## La5Hf4Ga10Ag3Hg6 [P-1]
ML-r2SCAN results
bulk modulus of elasticity: 82 GPa